Within ML-BEEF-vdW, on RPBE's structures, the (111) surface of intermetallic Fe₃Ni (Pm-3m) is found to have an O adsorption energy (BEEF-vdW) of -0.8 eV.
The (100) surface of intermetallic Sc₃Mn₄Zn₃Co₈ (F-43m) was studied in ML-r²SCAN, where its ΔE_O* (r2SCAN) equals -2.5 eV.
Within ML-r²SCAN, the (001) surface of Cr₅GeV₂ (I4/mcm) is found to have a ΔE_N* (r2SCAN) of -2.9 eV.
Within ML-RPBE, the (0001) surface of Sc₃B₄ (scandium boride) (R-3m) is found to have an E_ads(N) from RPBE of -2.2 eV.
Within ML-RPBE, the (11-20) surface of Rb₂Ba₂O (rubidium barium oxide) (P6₃/mmc) is found to have a *CO adsorption energy ΔE from RPBE of -0.5 eV.
Within ML-RPBE, the (001) surface of Ti13Bi3 (Amm2) is found to have an E_ads(N) from RPBE of -3.2 eV.
Within ML-r²SCAN, the (10-11) surface of LiSiTiHfC₂S₂ (R3m) is found to have a ΔE_HCOO* (r2SCAN) of -2.8 eV.
The (112) surface of Sr4MgPdSi2 (I4/mcm) was studied in ML-r²SCAN, where its ΔE_NH₃* (r2SCAN) equals -0.9 eV.
Within ML-RPBE, the (110) surface of intermetallic Au₂WSn (Fm-3m) is found to have an E_ads(H) from RPBE of -0.2 eV.
Within ML-RPBE, the (01-11) surface of Rh₂GaB (rhodium gallium boride) (P-3m1) is found to have an E_ads(S) from RPBE of -1.1 eV.
The (011) surface of intermetallic SrPd₅Cd₂ (Cccm) was studied in ML-RPBE, where its E_ads(S) from RPBE equals -1.5 eV.
The (230) surface of In₃GaN₄ (indium gallium nitride) (Pmn2₁) was studied in an ML model of the study of adsorption in HSE06 (starting from r²SCAN's structures), where its HSE06-calculated oxygen adsorption energy ΔE_O equals 2.1 eV.
The (100) surface of Cu₁₄ZnGe (copper zinc germanide) (Amm2) was studied in ML-r²SCAN, where its ΔE_H₂O* (r2SCAN) equals -0.4 eV.
Within ML-r²SCAN, the (110) surface of Ni₃Sb₂O₈ (Cmce) is found to have a ΔE_S* (r2SCAN) of 0.4 eV.
The (001) surface of Zn₃BeS₄ (zinc beryllium sulfide) (I-42m) was studied in ML-RPBE, where its E_ads(S) from RPBE equals 0.9 eV.
Within ML-RPBE, the (100) surface of Sr₂BeZrS₅ (strontium beryllium zirconium sulfide) (Cmc2₁) is found to have an E_ads(H) from RPBE of 0.6 eV.
Within ML-RPBE, the (10-14) surface of SrPdAsO (R-3m) is found to have an E_ads(N) from RPBE of 1.4 eV.
Within ML-r²SCAN, the (001) surface of Tl₂₄GeP₂₂Te (Pmm2) is found to have a ΔE_H* (r2SCAN) of 0.0 eV.
Within ML-RPBE, the (114) surface of CuIn₃Sb₂S₂ (P-4m2) is found to have a *CO adsorption energy ΔE from RPBE of -0.3 eV.
The (112) surface of Sn₂SbO₆ (P4₂/mnm) was studied in ML-r²SCAN, where its ΔE_C* (r2SCAN) equals 4.1 eV.
The (10-12) surface of Cu₇Ni₈P₈Ru (P6₃/mmc) was studied in ML-RPBE, where its E_ads(H) from RPBE equals -0.3 eV.
The (0001) surface of Ti₃Ni₃PtSbGe₄ (R3m) was studied in ML-RPBE, where its E_ads(O) from RPBE equals 0.2 eV.
Within an ML model of the study of adsorption in HSE06+D4 (starting from r²SCAN's structures), the (111) surface of Y₃GaN (yttrium gallium nitride) (Pm-3m) is found to have an energy of adsorption of hydrogen from D4-corrected HSE06 of -1.4 eV.
Within ML-RPBE, the (0001) surface of YCdPSe (P3m1) is found to have a *CO adsorption energy ΔE from RPBE of -0.2 eV.
The (103) surface of YAg₂Si₂ (yttrium silver silicide) (I4/mmm) was studied in ML-RPBE, where its E_ads(N) from RPBE equals -0.4 eV.
The (210) surface of CuGaSi (copper gallium silicide) (Pnma) was studied in ML-RPBE, where its *OH adsorption energy ΔE from RPBE equals -0.5 eV.
Within ML-r²SCAN, the (0001) surface of intermetallic Zr₃TaFe₈ (R3m) is found to have a ΔE_S* (r2SCAN) of -3.4 eV.
The (012) surface of Zr4MnNiP2 (Pm) was studied in an ML model of the study of adsorption in HSE06+D4 (starting from r²SCAN's structures), where its energy of adsorption of hydrogen from D4-corrected HSE06 equals -1.4 eV.
Within ML-RPBE, the (112) surface of intermetallic VPdCoRh₅ (P4/mmm) is found to have a *OH adsorption energy ΔE from RPBE of -0.4 eV.
The (011) surface of intermetallic Fe₂Co₉Ru (P1) was studied in ML-RPBE, where its E_ads(O) from RPBE equals -0.3 eV.
Within an ML model of the study of adsorption in HSE06 (starting from r²SCAN's structures), the (101) surface of Nb14Re2Si4Ni3Mo (P-4m2) is found to have a HSE06 adsorption energy of CO of -2.8 eV.
Within an ML model of the study of adsorption in HSE06+D4 (starting from r²SCAN's structures), the (010) surface of Nd₄Cr₃O₁₀ (neodymium chromium oxide) (Cmce) is found to have an energy of adsorption of hydrogen from D4-corrected HSE06 of -0.4 eV.